# Neural-network predictions for real and hypothetical materials (not simulated directly)

Ba$_2$AlGa$_2$F$_3$ (P4/nmm, tetragonal)
functional: ML-r2SCAN meta-GGA
estimated electronic band gap: 0.00 eV

GaAs0.5Sb0.5/In0.8125Al0.1875P on GaAs(110)
functional: ML-HSE06 with spin–orbit coupling
remark: this method failed a lab check
hole barrier from GaAs$_{0.5}$Sb$_{0.5}$ into In$_{0.8125}$Al$_{0.1875}$P: 1.05 eV